{"compound": "FeSbO₄(110) surface", "space_group": "I4₁md, #109", "method": "ML-DFT-r2SCAN", "surface energy [J/m²]": 1.2}
{"compound": "Al₂V₃Pt₅RhW₅", "space_group": "R32, #155", "method": "ML-DFT-r2SCAN", "shear modulus [GPa]": 122}